At the ML-r2SCAN level, NiV3Y2 [R-3m] shows a free-carrier plasma frequency of 2.3 eV.